ML estimates for known or invented materials:

Calculations on Pd2Ga on InP(001) with ML-r²SCAN yield an interface energy per unit area of 0.73 J m-2. With ML-r²SCAN, we obtain for a NbCrN/AlN (000-1) stack an interface energy per unit area of 0.89 J m-2. Calculations on TiB on InAs(110) with ML-r²SCAN yield an interface energy per unit area of 1.18 J m-2. Calculations on Ru2Si on InAlAs2(001) with ML-r²SCAN yield an interface energy per unit area of 1.11 J m-2. Calculations on V3B2 on 4H-SiC(0001) with ML-r²SCAN yield an interface energy per unit area of 2.71 J m-2. Calculations on a FeGe/Ge (001) stack with ML-r²SCAN yield an interface energy per unit area of 1.50 J m-2. With ML-r²SCAN, we obtain for Zr2Co on BeTe(001) an interface energy per unit area of 0.10 J m-2. With ML-r²SCAN, we obtain for an AuGa/Si (110) stack an interface energy per unit area of 0.73 J m-2.